crystal  symmetry  theory  resistivity ρ at 300 K [uOhm cm]
trigonal Sc6TaNb4Ga2Co8  P-3m1  ML-PBEsol + spin-orbit coupling  86
Pd5As3  P3121  ML-r2SCAN  82
hexagonal DySrAl  P63/mmc  ML-r2SCAN  78
tetragonal AgMg2SnSe4  I-42m  ML-r2SCAN  127